| Crystal | Symmetry | System | Theory | Remark | Result |
|---|---|---|---|---|---|
| triclinic C16H13F6P5O | P1, No. 1 | - | ML-r2SCAN+rVV10 | - | mean electron effective mass 5 m_e |
| monoclinic Ca5VN5 | C2/m, No. 12 | - | ML-r2SCAN+rVV10 | - | mean lattice thermal conductivity with one isotope of each element at 300 K by the Boltzmann equation in r2SCAN 5 W/(m K) |
| monoclinic RbSrAsS4 | P2, No. 3 | - | ML-r2SCAN+rVV10 | - | shear modulus 11 GPa |
| hexagonal MgNb2N3(11-22) surface | P6_3/mcm, No. 193 | - | ML-PBEsol | - | surface energy 2.5 J/m2 |
| P42/n Ag4SiO4(111) on C2/m HgCdO2(100) | - | - | ML-r2SCAN+rVV10 | this method failed a lab check | work of separation 1.0 J/m² |
| film of Pd(001) on BaO-terminated BaTiO3(001) (cubic perovskite type) | - | - | ML-r2SCAN+rVV10 with HSE06 band edges | - | electron barrier 1.8 eV |
| amorphous SiO2/HfO2 with an oxide layer of 50% Mo and 50% Y | - | - | ML-r2SCAN | a learned potential made the glass; this method failed a lab check; the HfO2 is largely crystalline | threshold shift -0.26 V |
| orthorhombic Mg5HfRh6(110) surface | Cmmm, No. 65 | - | ML-r2SCAN | - | surface energy 1.9 J/m2 |
| orthorhombic NaCuS2(110) surface | Cmcm, No. 63 | from the bulk band edges | ML-HSE06 | - | ionization energy 4.9 eV |
| orthorhombic BaAlH5 | Pbcm, No. 57 | - | ML-r2SCAN | - | bulk modulus 40 GPa |
| monoclinic SnGe2F8 | C2/m, No. 12 | - | ML-PBEsol+U | - | static dielectric constant 15 |
| monoclinic Si3B6Te2O21 | Pc, No. 7 | boron self-interstitial | ML-HSE06 | further charges may be stable | transition level above valence band (0/-1) 3.9 eV |